# ML estimates for known or invented materials

Compound, Symmetry, Functional, Estimated lowest direct bandgap [eV]
AlCl7S, Pc, ML-HSE06 hybrid DFT, 4.08
O4PRh, C2/m, ML-r2SCAN meta-GGA, 1.47
MgP2PtS7, Imma, ML-r2SCAN meta-GGA, 1.46
Cd2Ga6Mg3Te20Y4, P2/c, ML-HSE06 hybrid DFT, 1.31
PuS4Tl2Y, P2/m, ML-HSE06 hybrid DFT, 2.23
Ca6HfO8, Fm-3m, ML-r2SCAN+rVV10, 4.82
Pt3Rb2S4, Fmmm, ML-HSE06 hybrid DFT, 2.48
KLi2Cu(SiO3)(PO4), P21/m, ML-r2SCAN+U, 2.51